Crystal, Space group, Method, Remark, Result
Ni9InGe2, P4/mmm, ML-r²SCAN, -, predicted energy band gap 0.00 eV
Ag2MgSnSe4, I-4, ML-r²SCAN, -, r2SCAN electronic dielectric constant 7.42
amorphous Sb13Te78S9, -, ML-r²SCAN+rVV10, a learned potential made the glass, dens. 5.61 g/cm3
SrV2O6, C2/m, ML-r²SCAN, -, mean κ_lat at room temperature with no phonon–isotope scattering (r2SCAN phonon BTE) 3.04 W m⁻¹ K⁻¹